palladium(111) coating on TaN-terminated ditantalum nitride (11−21) / ML-r2SCAN+rVV10 / interfacial spacing d: 2.14 angstrom
Ca2ZnWO6 (space group C2/m) / ML-r2SCAN / Poisson's ratio ν: 0.328
film of hexagonal Ta2GaC(0001) on orthorhombic Zr3AlN(021) / ML-r2SCAN+rVV10 / smallest cross-interface atomic separation: 2.57 angstrom
In0.8125Ga0.1875As/Al0.6875Ga0.3125Sb heterojunction, pseudomorphic on In0.25Al0.75Sb(001) / ML-HSE06 + spin-orbit coupling / predicted band gap Eg of the first layer: 0.133 eV
La3YGa6Ag2Sn8 (space group P-4m2) / ML-r2SCAN / unscreened Drude plasma frequency ħω_p: 3.80 eV
film of tetragonal NbIr(101) on monoclinic CuAl(10-1) / ML-r2SCAN+rVV10 / work function difference (film minus the substrate): 0.05 eV
CoPtNi2O4 (space group P2/m) / ML-r2SCAN / 13 component of the elastic stiffness tensor in Voigt notation: 142 GPa
Sr2PHWO8 (space group P-1), absolute temperature 300 K / ML-r2SCAN / median phonon mean free path for heat conduction: 15.3 nm